Calculated results with some random noise added

{"formula": "sapphire (alumina)", "case": "O-Ga pair (O_i–Ga_Al)", "xc": "approximate HSE06 hybrid DFT", "binding energy (positive if they attract) (Ga_Al(0) + O_i(+1) → Ga_Al–O_i(+1)) [eV]": 0.14}
{"formula": "baddeleyite (zirconia)", "case": "La-Ga pair (La_Zr–Ga_Zr)", "xc": "approximate HSE06 hybrid DFT", "remark": "the host may rearrange around Ga_Zr–La_Zr(0)", "binding energy (positive if they attract) (Ga_Zr(0) + La_Zr(0) → Ga_Zr–La_Zr(0)) [eV]": 1.86}
{"formula": "ferroelectric orthorhombic hafnium oxide", "case": "Sr-Sr pair (Sr_Hf–Sr_Hf)", "xc": "approximate HSE06 hybrid DFT", "binding energy (positive if they attract) (Sr_Hf(-1) + Sr_Hf(0) → Sr_Hf–Sr_Hf(-1)) [eV]": 0.94}
{"formula": "GaN (gallium nitride)", "case": "Li-Be pair (Li_Ga–Be_Ga)", "xc": "approximate HSE06 hybrid DFT", "binding energy (positive if they attract) (Fermi level at the conduction band's bottom) [eV]": -0.77}
{"formula": "Si (silicon)", "case": "Zn-Bi pair (Zn_Si–Bi_Si)", "xc": "approximate HSE06 hybrid DFT", "binding energy (positive if they attract) (between neutral defects) [eV]": 1.04}